# Values estimated by a neural network for real and hypothetical materials (not calculations)

* LiAlGe3As2P4 (space group Cm), Al and Li on each other's sites, charge: 0: ML-r2SCAN+rVV10 site-exchange energy for two neighboring atoms 1.01 eV
* Ba₂CaB₂S₆ (space group #12): ML-DFT (r2SCAN) optical dielectric constant calculated with r2SCAN 4.52
* CO6N2 (space group P21/c): ML-r2SCAN+rVV10 electron effective mass m* 7.3 m0
* Mg3Cr4(PO4)6 (space group P2/m), at 300 K: ML-r2SCAN+U+rVV10 isotopically pure κ_ph 7.5 W/m-K